# Estimates from a network trained on simulations for materials that may not exist (not first-principles results)

Q: What does ML-PBEsol+U give for Na10GeTeIr2O16 [P1, no. 1] (remark: without LO-TO splitting)?
A: The highest phonon wavenumber at q = 0 (without LO–TO splitting) is 735 cm⁻¹.

Task: estimate the ML-r2SCAN+rVV10 with HSE06 band edges result for Pd(111) on MgSiN2(100) (β-NaFeO2 structure).
Answer: n-SBH 3.6 eV